Estimates for ideal, clean interfaces

monazite NdPO4 (001)/trigonal BaMg2Bi2 (10-11) junction | estimated r2SCAN+rVV10 | W_sep 0.75 J m⁻²
B2 ErMg (111)/hexagonal Ta3AlC2 (0001) junction | estimated r2SCAN+rVV10 | W_sep 3.69 J m⁻²